ML-HSE predicts that amorphous Sb54Ta46 oxynitride with 34% N (remark: a learned potential made the glass) has a predicted energy gap including band tails of 2.87 eV.